Estimates, from a fitted model

# ML-estimated bulk modulus B [GPa]; ML-estimated heat conductivity [W m⁻¹ K⁻¹]; ML-estimated Debye characteristic temperature [K]; ML-estimated melting point T_m [K]
Mo2O 270 18 398 1900
Ru(SeO4)2 27 4.4 278 710
Ba2PdSe4 41 1.0 194 1300
TbTiAlCo 90 12 323 1300
CdFe2Te4 32 2.1 165 1000
Ag3HI4 17 0.30 96.4 530
YSi6N9 190 10 791 2200
K1.5Li0.5MgC2O6 54 2.2 461 1000